NdO2 (neodymium dioxide) (Pna21); ML-r²SCAN; ionic part of the relative permittivity: 11